Machine-learning estimates, not calculations

Q: What does ML-predicted r2SCAN+rVV10 give for orthorhombic CaTi$_{2}$O$_{4}$(001) covered by tetragonal Nb$_{3}$B$_{2}$(100)?
A: The ideal work of separation is 2.03 J m-2.